# Neural-network predictions for real and hypothetical materials (not simulated directly)

Within ML-r2SCAN+rVV10, MnGe₂O₃ (space group No. 62) (remark: without LO-TO splitting) is found to have a highest-frequency Γ mode without LO–TO splitting of 656 cm⁻¹.

A dilute Ta solute in La (space group Fm-3m) was studied in ML-DFT (r2SCAN), where its heat of solution ΔH_sol from the pure element equals 1.52 eV.

Within ML-HSEsol, Mg₄CsAsP₂ (space group No. 123) is found to have an estimated E_g of 1.86 eV.

Within ML-r2SCAN+rVV10, a (111) slab of Cu₆NaKS₄ (space group No. 8) (from the bulk band edges) is found to have a VBM depth below vacuum of 3.95 eV.

Within ML-r2SCAN+rVV10 with HSE06 band edges, the cubic ZrOS(100)/rhombohedral BaGeF₆(01-12) heterojunction is found to have a valence-band edge of ZrOS above that of BaGeF₆ of 4.96 eV.

Within ML-r2SCAN with HSE06 band edges, a substitutional P impurity at the Si site in MgCu₂SiSeS₃ (space group No. 8) (remark: further charges may be stable) is found to have a (1-/0) acceptor level above the valence band of 1.76 eV.

Within ML-r2SCAN+rVV10, NaCsTe (space group No. 129) is found to have a compression modulus of 16.7 GPa.

Interstitial H in monocalcium aluminate (CaAl₂O₄) (space group No. 11) (in the growth that favours it most) was studied in ML-r2SCAN with HSE06 band edges (remark: further charges may be stable), where its formation energy with the Fermi level at midgap equals 2.01 eV.

Within ML-hybrid DFT (HSE06), a substitutional Sn impurity at the Be site in BeZnSi₂N₄ (space group No. 82) (remark: further charges may be stable) is found to have a (1-/0) acceptor level above the valence band of 4.66 eV.

Within ML-r2SCAN+U, Ti₈Sr₁₂O₂₇ (space group No. 2) (at 300 K) is found to have an isotope-pure lattice thermal conductivity (LTC) of 2.66 W/mK.

Within ML-DFT (r2SCAN), crystalline Cr3Ir on amorphous ZrO2 (remark: a learned potential made the glass; this method failed a lab check) is found to have an effective work function of 4.22 eV.

Within ML-DFT (r2SCAN), Cu₃Ba₁₂As₃O₄ (space group No. 7) is found to have an estimated E_g of 0.00 eV.

Within ML-hybrid DFT (HSE06), CrLaClO₄ (space group No. 38) is found to have an estimated E_g of 2.87 eV.

a-Al₂O₃ with a Nb₃Ni metal gate was studied in ML-DFT (r2SCAN) (remark: a learned potential made the glass), where its unrelaxed work of separation equals 2.57 J m⁻².

melt-quenched amorphous Ni-Ta (18 at.% Ta, balance Ni) was studied in ML-DFT (r2SCAN) (remark: a learned potential made the glass; the modulus is about 15% above a fully relaxed glass's), where its Young's modulus E equals 140 GPa.

the ZnS(110)/Mo₂B interface was studied in ML-r2SCAN with HSE06 band edges (remark: this method failed a lab check), where its electron Schottky barrier equals 1.23 eV.

Within ML-r2SCAN+rVV10, single-layer WS₂ on a Sc(0001) electrode is found to have an unrelaxed work of separation W_sep of 2.00 J m⁻².

Within ML-DFT (PBEsol), CoPt₂TaLi₂ (space group No. 1) is found to have an E_form of -0.46 eV atom⁻¹.

Bi2S2Se (space group R-3m) was studied in ML-evGW0, where its estimated E_g equals 1.04 eV.

Si11B3Sb2C9N5 (space group P21/c) was studied in ML-hybrid DFT (HSE06), where its high-frequency dielectric constant equals 6.06.

Within ML-DFT (r2SCAN), zinc orthoperiodate (Zn₅I₂O₁₂) (space group No. 88) is found to have a shear elastic modulus of 49 GPa.

Within ML-hybrid DFT (HSE06), RbCsGeS₃ (space group No. 12) is found to have an estimated E_g of 3.43 eV.

Within ML-r2SCAN+rVV10, single-layer ZrS₃ on a 1T-TaSe₂ electrode is found to have an unrelaxed work of separation W_sep of 0.28 J m⁻².

Within ML-DFT (r2SCAN), Cs2Mo3Te4 (space group Pm-3m) is found to have an average LTC at 300 K excluding isotope scattering, from r2SCAN Boltzmann transport calculations of 0.74 W/mK.